These calculated values have been blurred a little, so none is exact.

Next is a vacancy of Te next to a vacancy of Zn in ZnTe (F-43m), where approximate r2SCAN meta-GGA puts the metastable (-/2-) defect level above the top of the valence band at about 1.0 eV.
Density functional theory with approximate r2SCAN meta-GGA puts the interfacial segregation energy relative to bulk AlAs for Mg in place of Al or Ga at the interface of AlAs on GaAs(001) (1.56×10¹⁴ per cm²) at about -0.16 eV.
With approximate HSE06 + spin-orbit coupling, the band offset VBM(first layer) − VBM(second layer) for In0.6875Ga0.3125As/In0.9375Al0.0625As0.3125P0.6875, coherently strained to (001)-oriented InP is about 0.44 eV.
The approximate r2SCAN meta-GGA number for the energy on the substitutional site in the fourth atomic layer of Ge relative to the main interface site of B substituting for Ge at the interface between GaAs and the Ge(110) substrate (1.46×10¹⁴ cm⁻²) is 0.02 eV.
The approximate HSE06 hybrid DFT prediction for the E_bind for E_F at the VBM (> 0 is attractive) of the Y-vacancy pair (Y(Al)–Vac(N)) in 2H-AlN is about 0.8 eV.
Evaluating the donor ionization energy (+/0) for the N-Si pair (N(O)–Si(Y)) in cubic O3Y2 (Ia-3) with approximate HSE06 hybrid DFT gives 3.34 eV.
Modelling sample 4 of Si0.5Ge0.5 contacted by amorphous Ni0.50(Si,Ge)0.50 with the Si atom at site 2 of plane 5 (adjacent to 3 Ge and 1 Si) replaced by Sb with approximate r2SCAN (VASP, relaxed), one finds that the dopant segregation energy referenced to the bulk is about -0.72 eV.
The approximate r2SCAN+rVV10 with HSE06 band edges value of the band offset CBM(film) − CBM(substrate) for orthorhombic Si2CN4(100) on a SiO2(110) [I-42d] substrate is -0.4 eV.
Property: activation barrier for migration along the (1 1 0) plane (upper bound); system: vacancy-assisted diffusion of substitutional In on Ge sites in rutile GeO2 (P4_2/mnm, q=-5) (remark: The guest and the vacancy have formal charges of one sign, so they may repel, and be kept together only by the definition); approximate r2SCAN meta-GGA value: about 2.7 eV.
The approximate HSE06 hybrid DFT value of the E_bind for neutral defects (> 0 is attractive) for the La-Y pair (La(Hf)–Y(Zr)) in ordered Hf0.5Zr0.5O2 (Pc, ordered alloy) is about 1.01 eV.
The approximate r2SCAN meta-GGA functional places the (-/3-) defect level above the top of the valence band for the Ca-H pair (Ca(Zr)–H(i)) in monoclinic O2Zr at 3.38 eV.
